Estimates, from a fitted model

For each compound: ML-estimated lattice thermal conductivity [W/(m K)]; ML-estimated thermal conductivity [W/(m K)]; ML-estimated melting point [K]; ML-estimated bulk modulus B [GPa]
Lu2Te11Mo4 (C2/c, no. 15), 2.18, 1.8, 1400, 44.0
Sr2ZnBi2, 0.95, 1.1, 1200, 37.0
MnAl2Ir, 10.2, 22, 1800, 165
Cu0.01Gd1.94Sc0.06S3, 1.78, 1.4, 1900, 82
CdSiSb2, 4.26, 4.7, 820, 56
AgTiTe2, 1.07, 1.1, 1200, 46.1
Ca0.98Ru4Sb11.476Bi0.604, 1.66, 2.0, 1300, 99
Cs2AgGe, 0.486, 0.61, 680, 12.0
Na3Mg2Ag2BiO6, 2.40, 1.4, 1100, 68
Pb0.83Sn0.17O, 1.99, 1.7, 1000, 24.6
Li0.2Zn0.5Cd0.5P2, 3.92, 2.5, 1100, 60
Cd11Sb8Sr, 0.52, 0.9, 880, 43.4
CaTi(CoSb)2, 3.70, 4.0, 1400, 86
YbSb2Pd2, 1.89, 16, 1400, 89
Na6Be3As4, 3.19, 4.8, 1200, 33.0
Cs2In2Sn3, 0.50, 0.80, 700, 17.9
PrAl8Si3.37Au1.63 (P4/mmm), 4.07, 19, 1200, 93
Nb3CrTe6, 2.21, 1.6, 1500, 65
PbSe0.2O0.8, 1.77, 1.5, 1100, 26.3
Gd0.55Y0.45PtMg, 2.86, 15, 1600, 85
Yb0.94Fe4Sb12.04P0.03, 1.24, 1.5, 1100, 90
BaFe3.97Co0.03Sb12, 1.96, 1.9, 1200, 91
La0.91Fe0.4Os3.6Sb11.97, 1.59, 1.9, 1400, 107
GeOS, 6.7, 6.2, 1100, 25.3